| Crystal | Symmetry | System | Method | Remark | Result |
|---|---|---|---|---|---|
| Co1 Ga1 O3(11$\bar{2}$0) | R$\bar{3}$ | - | ML-r2SCAN+U | - | surface energy γ 1.95 J/m^2 |
| Ag2 In2 S5 Zn1 | Cm | substitutional Mg impurity at the In site | ML-HSE | further charges may be stable | acceptor ionization energy (0/-1) 0.09 eV |
| Ag2BeSiS4 | I-4 | interstitial H | an ML model of the study of a defect (r2SCAN, against HSE06's band edges) | further charges may be stable | defect formation energy at mid-gap under the most favorable growth conditions 1.98 eV |
| NaNiPS4 | I4/mcm | (001) surface | ML-r2SCAN+rVV10 | - | surface energy γ 0.22 J/m^2 |
| O6 Pa2 Sr1(0001) | P$\bar{3}$1m | - | ML-r²SCAN | - | ionization potential (IP) 5.03 eV |
| La1 Se3(001) | P2$_{1}$/m | - | ML-r2SCAN+rVV10 | - | electron work function 5.87 eV |
| Zr3Cu4Si2 on Ge(110) | - | - | ML-r2SCAN with HSE06 band edges | this method failed a lab check | n-type Schottky barrier height 0.46 eV |
| Ga3 Ge2 Zr1 | Cmmm | - | ML-r²SCAN | - | modulus of rigidity (G) 39.0 GPa |
| Co1 Ga5 V1 | P4/mmm | pair of Co_Ga and Ga_Co antisite defects, charge: 0 | ML-r²SCAN | - | close anti-site pair energy 1.28 eV |
| Al3 B2 C3 Nb2 Ti2 | C2/m | - | ML-r²SCAN | - | enthalpy of formation -0.67 eV/atom |
| Be1 Cd3 S2 Se2 | Cm | - | ML-G0W0 with spin-orbit coupling | - | predicted VBM–CBM gap 2.44 eV |
| Al2 Cd1 I8(001) | C2/m | - | ML-r2SCAN+rVV10 | - | ionization potential (IP) 6.61 eV |
| Mg3Co4GeS8 | Cc | - | ML-r2SCAN, quasi-harmonic to first order | - | r2SCAN-calculated average linear thermal expansivity at room temperature 6.1 ppm/K |
| HfSiO$_{4}$ with a Ta$_{3}$Lu metal gate, interfacial oxygen 4.5 nm⁻² | - | - | ML-r²SCAN | a learned potential made the glass | unrelaxed W$_{ad}$ 2.37 J/m^2 |
| Cu1 Fe1 P6 | I$\bar{4}$2d | Fe hopping between interstitial positions, path: the easiest | ML-r2SCAN on a learned potential's paths | - | activation barrier for hopping 1.44 eV |
| Al4 Si1 Te7 | P$\bar{3}$m1 | Al vacancy | ML-r2SCAN+rVV10 with HSE06 band edges | further charges may be stable | acceptor ionization energy (0/-1) 0.31 eV |